Machine-learning estimates for real and hypothetical materials:

crystal; space group; functional; result
ordered ZnSiAs1.5P0.5; C2, #5; ML-HSE; electronic permittivity 10.0
Rb3LiSi4; Pnma; ML-r²SCAN and PBEsol+U; electronic permittivity 6.24
Ra3Hf2TiS9; C2/c, #15; ML-r²SCAN; electronic permittivity by r2SCAN 8.7
NpSbP2O10; P-3m1, #164; ML-r²SCAN and r²SCAN+rVV10; electronic permittivity 3.42
Li6ZnO4; P42/nmc; ML-HSE; electronic permittivity 2.90
Li21Ta7Tl2SiTe31; P1, #1; ML-HSE; electronic permittivity 5.63
WSeO6; Pccm, #49; ML-r²SCAN; electronic permittivity 4.94
C18H16O3; P-1, #2; ML-r²SCAN; electronic permittivity 2.99